# A fitted model's guesses for materials that may not exist (not calculations)

Within ML-r²SCAN+rVV10 with HSE06 band edges, an orthorhombic CaAg(111) contact on rhombohedral BaGeF6(11-20) (remark: this method failed a lab check) is found to have a Schottky barrier Φn of 0.85 eV.
tetragonal Ir3Mn4 [I4/mmm, no. 139] was studied in ML-r²SCAN, where its bulk elastic modulus equals 186 GPa.
Li3ThCo3Ge2Pd5Se4 [I4mm] was studied in ML-r²SCAN, where its formation energy per atom equals -0.67 eV atom⁻¹.
amorphous Al2O3 with a NbRe overlayer was studied in ML-r²SCAN (remark: a learned potential made the glass; this method failed a lab check), where its effective gate work function φm,eff equals 3.91 eV.